# A fitted model's guesses for materials that may not exist (not first-principles results)

We ran ML-r²SCAN+rVV10 on P4mm BaTiO3(110) on Fm-3m Pb(100) and found that its d$_{min}$ (film–substrate) is 2.39 angstrom.